Machine-learning estimates, not calculations

crystal & space group & system & theory & result \\
\hline
polar orthorhombic HfO2 & #29 & Hf-site Lu adjacent to Hf-site Nb & surrogate hybrid DFT (HSE06) & association energy for Lu(Hf)′ + Nb(Hf)′′ → (Lu(Hf)-Nb(Hf))′′′ (positive if bound) -0.14 eV \\
4H-SiC & #186 & C-site vanadium adjacent to Co in an interstitial position & surrogate hybrid DFT (HSE06) & association energy for Fermi energy at the valence band edge (positive if bound) -0.51 eV \\